# Values estimated by a neural network

With ML-r²SCAN+rVV10, we obtain for amorphous B60Si17Zn12Mo11 oxide (remark: a learned potential made the glass) a formation energy of -2.50 eV/atom.
With ML-r2SCAN, we obtain for C7H8O4 in P21/c, #14 an electronic permittivity of 2.62.
Calculations on a neutral O vacancy in lutetium titanate in Fd-3m, #227 (O-rich) with ML-r2SCAN yield a formation energy of 5.28 eV.
Calculations on a single Au ↔ Ge site swap in SrAuGe in P-6m2, #187 (charge: 0) with ML-r2SCAN yield an energy to exchange two nearby atoms of 0.24 eV.
Calculations on the SrHfO3/PbSn0.25Hf0.75O3 heterojunction (substrate: Ba0.5Sr0.5Hf0.25Sn0.75O3(001)) with an ML model of a dielectric-dependent hybrid + spin-orbit coupling (remark: this method failed a lab check) yield a hole barrier from the first layer into the second of -1.11 eV.
With ML-r2SCAN, we obtain for CoSi2 on GaN(000-1) an interface energy of 1.41 J/m².
Calculations on trigonal TiS2(0001) with a hexagonal TaSi2(0001) overlayer with ML-r²SCAN+rVV10 (remark: this method failed a lab check) yield a work of separation of 1.37 J/m².
With ML-r2SCAN, we obtain for Nd2V3Cu9As7(20-21) in P-6, #174 a surface energy of 1.07 J/m².